Estimates for ideal, clean interfaces

According to ML-r²SCAN+rVV10, Ce(111)/rock salt-structured NaCl(001) (remark: this method failed a lab check: a work of adhesion's change between two substrates) has a work of separation of 0.54 J m-2.

According to ML-r²SCAN+rVV10, SiC(110) [F4̄3m] on a monoclinic ScNbO₄(110) substrate has a work of separation of 2.13 J m-2.

According to ML-r²SCAN+rVV10, orthorhombic Rb₂S₃(010) on an orthorhombic La₃TaO₇(100) substrate has a work of separation of 1.12 J m-2.

At the ML-r²SCAN+rVV10 level, tetragonal Y₂BiO₂(001) on an orthorhombic IrGe(001) substrate shows a work of separation of 2.67 J m-2.

At the ML-r²SCAN+rVV10 level, γ-Sr₂GeSe₄(100) on a cubic ScNiSb(110) substrate shows a work of separation of 1.36 J m-2.

According to ML-r²SCAN+rVV10, cubic AuZn(111) on an orthorhombic WP₂(111) substrate has a work of separation of 2.05 J m-2.

At the ML-r²SCAN+rVV10 level, cubic BaS(100) on a monoclinic Cu₂SnS₃(010) substrate shows a work of separation of 0.62 J m-2.

At the ML-r²SCAN+rVV10 level, orthorhombic Cu₂GeTe₃(010) on a cubic CrN(100) substrate (remark: this method failed a lab check: work of separation) shows a work of separation of 0.77 J m-2.

At the ML-r²SCAN+rVV10 level, CrSi2-type NbGe₂(101̄0) on a cubic ZnTe(110) substrate (remark: this method failed a lab check: work of separation) shows a work of separation of 1.05 J m-2.

At the ML-r²SCAN+rVV10 level, trigonal Ta₂C(011̄1) on a CaF2-type NiSi₂(110) substrate shows a work of separation of 3.04 J m-2.

According to ML-r²SCAN+rVV10, CuAu(101)/La-terminated X1 oxyorthosilicate-structured La₂SiO₅(010) (remark: this method failed a lab check: a work of adhesion's change between two substrates) has a work of separation of 0.94 J m-2.

At the ML-r²SCAN+rVV10 level, hexagonal Tm(101̄0) on a hexagonal MgB₂(101̄1) substrate shows a work of separation of 2.87 J m-2.

According to ML-r²SCAN+rVV10, hexagonal MoTe₂(0001) on an orthorhombic CaSO₄(001) substrate has a work of separation of 0.25 J m-2.

According to ML-r²SCAN+rVV10, Sn(100)/rutile-structured IrO₂(101) (remark: this method has passed no lab check, and failed one on pairs that react) has a work of separation of 2.09 J m-2.

At the ML-r²SCAN+rVV10 level, tetragonal FeNi(101) on a D0a Cu₃Al(021) substrate shows a work of separation of 3.66 J m-2.

At the ML-r²SCAN+rVV10 level, tetragonal Sr₂TiO₄(001) on a trigonal La₂O₂S(011̄1) substrate shows a work of separation of 1.02 J m-2.

According to ML-r²SCAN+rVV10, CsCl-type PrMg(100) on a tetragonal Sr₄As₂O(001) substrate (remark: this method failed a lab check: work of separation) has a work of separation of 0.89 J m-2.

At the ML-r²SCAN+rVV10 level, cubic LaSb(100) on a face-centered cubic Pd(111) substrate shows a work of separation of 2.78 J m-2.

At the ML-r²SCAN+rVV10 level, hexagonal HfB₂(101̄1) on an α-W(111) substrate shows a work of separation of 4.14 J m-2.

According to ML-r²SCAN+rVV10, monoclinic NbSb₂(101̄) on an orthorhombic CaAg(111) substrate has a work of separation of 1.89 J m-2.

According to ML-r²SCAN+rVV10, inverse perovskite Ti₃InN(100) on a hexagonal TiSe(101̄0) substrate has a work of separation of 2.09 J m-2.

According to ML-r²SCAN+rVV10, Fm-3m YB12(111) on Fm-3m AgCl(100) (remark: this method failed a lab check: work of separation) has a work of separation of 1.2 J m-2.

At the ML-r²SCAN+rVV10 level, hexagonal Mg(101̄1) on a double perovskite Ca₃WO₆(101̄) substrate (remark: this method failed a lab check: work of separation) shows a work of separation of 1.35 J m-2.

At the ML-r²SCAN+rVV10 level, cubic Sc₃InN(100) on a hexagonal La(0001) substrate shows a work of separation of 2.05 J m-2.

According to ML-r²SCAN+rVV10, Ir(001)/B-terminated aluminium diboride-structured NbB₂(0001) (remark: this method has passed no lab check, and failed one on pairs that react) has a work of separation of 5.16 J m-2.

At the ML-r²SCAN+rVV10 level, cubic NbC(100) on a cubic MgAu(111) substrate shows a work of separation of 1.54 J m-2.

At the ML-r²SCAN+rVV10 level, cubic HfW₂(110) on a rhombohedral TlErS₂(0001) substrate (remark: this method failed a lab check: work of separation) shows a work of separation of 1.54 J m-2.

According to ML-r²SCAN+rVV10, fcc Cu(110) on an α-Tl(101̄1) substrate has a work of separation of 1.85 J m-2.

According to ML-r²SCAN+rVV10, CuAu-type NbIr(110) on an antifluorite Na₂O(111) substrate (remark: this method failed a lab check: work of separation) has a work of separation of 1.37 J m-2.

At the ML-r²SCAN+rVV10 level, Fm-3m Au(100) on P21/m ZrS3(001) (remark: this method failed a lab check: work of separation) shows a work of separation of 0.57 J m-2.

At the ML-r²SCAN+rVV10 level, tetragonal Nb₄N₅(001) on a tetragonal Ta₂Se(001) substrate shows a work of separation of 0.93 J m-2.

According to ML-r²SCAN+rVV10, Fd-3m Ge(111) on Pm-3m KZnF3(100) has a work of separation of 0.71 J m-2.